Formula & Symmetry & Method & Interband imaginary permittivity ε″ at 3 eV \\
\hline
Sr4MnGa3 & Imm2 & ML-DFT (r2SCAN) & 7.21 \\
Al$_{28}$Sc$_{35}$Se$_{8}$Ti$_{2}$ & No. 10 & ML-DFT (r2SCAN) & 11.5 \\
Ag$_{3}$LaSi & No. 129 & ML-DFT (r2SCAN) & 7.9 \\
GeLi$_{2}$Pd & No. 166 & ML-DFT (r2SCAN) & 3.10 \\
GaMgSr & No. 2 & ML-DFT (r2SCAN) & 10.1 \\
Mg2Ta3ZnPd5 & Cmmm & ML-DFT (r2SCAN) & 11.0 \\
Ta3Ti4Nb4V4Si6N3 & P-42m & ML-DFT (r2SCAN) & 16.4 \\
orthorhombic Hf6CrGa intermetallic & Amm2 & ML-DFT (r2SCAN) & 14.6 \\
CuMg$_{4}$Rh & No. 124 & ML-DFT (r2SCAN) & 9.0 \\
BIr$_{3}$Sm & No. 221 & ML-DFT (r2SCAN) & 20.9 \\
HfCo2Ge2 & I4/mmm & ML-DFT (r2SCAN) & 12.1 \\
HfIn$_{7}$Sn$_{2}$Y$_{7}$ & No. 139 & ML-DFT (r2SCAN) & 13.8 \\
AlCu$_{6}$Pd & No. 187 & ML-DFT (r2SCAN) & 7.8 \\
Sc$_{5}$Sr$_{2}$ & No. 166 & ML-DFT (r2SCAN) & 6.56 \\
Hf$_{4}$MgRu$_{5}$ & No. 123 & ML-DFT (r2SCAN) & 15.6 \\
CSi$_{3}$Ti$_{2}$ & No. 25 & ML-DFT (r2SCAN) & 18.5 \\
CaTi$_{2}$ & No. 63 & ML-DFT (r2SCAN) & 10.9 \\
Cu$_{2}$In$_{9}$Mg & No. 191 & ML-DFT (r2SCAN) & 5.99 \\
BiMg$_{14}$Mn & No. 187 & ML-DFT (r2SCAN) & 5.64 \\
YZrSn & P4/nmm & ML-DFT (r2SCAN) & 12.6 \\
Ge$_{3}$RhRu$_{2}$Sc$_{3}$ & No. 189 & ML-DFT (r2SCAN) & 17.9 \\
AlV$_{6}$Zr & No. 38 & ML-DFT (r2SCAN) & 19.7 \\
AuMg$_{3}$Rh$_{4}$ & No. 123 & ML-DFT (r2SCAN) & 10.5 \\
Ag$_{9}$Sr$_{2}$Zn$_{2}$ & No. 225 & ML-DFT (r2SCAN) & 3.38 \\